Surrogate-model predictions

* hexagonal BaAg<sub>5</sub>(11-21) covered by cubic Ni<sub>3</sub>Si(110): estimated r2SCAN+rVV10 work of separation W<sub>sep</sub> 2.5 J m-2
* orthorhombic InVO<sub>4</sub>(010) covered by tetragonal CuAu(101): estimated r2SCAN+rVV10 (remark: this method failed a lab check: work of separation) work of separation W<sub>sep</sub> 0.9 J m-2
* cubic UO<sub>3</sub>(100) covered by cubic Mg<sub>3</sub>NF<sub>3</sub>(100): estimated r2SCAN+rVV10 work of separation W<sub>sep</sub> 0.7 J m-2
* cubic Ac(111) covered by orthorhombic AuSn<sub>4</sub>(110): estimated r2SCAN+rVV10 work of separation W<sub>sep</sub> 2 J m-2